Estimated by a model fitted to DFT

We ran ML-estimated r²SCAN+rVV10 on Ba(110) on CaO(110) (rock salt structure) (remark: this method failed a lab check: a work of adhesion's change between two substrates) and found that its W_sep is 1.11 J m-2.
We ran ML-estimated r²SCAN+rVV10 on D8m W5Si3(110) on a Co2Si-type Ni2Ge(100) substrate and found that its W_sep is 3.84 J m-2.